Learned estimates of DFT results for real and hypothetical materials (not first-principles results)

We ran ML-r2SCAN shifted to the HSE06 gap on Cs$_{2}$TlCa$_{2}$F$_{7}$ (No. 139) and found that its RI at 589 nm is 1.59.
When K3LiCa2H8 (P-3m1) is calculated with ML-r2SCAN, the crystallographic density D$_{x}$ is 1.52 g/cm^3.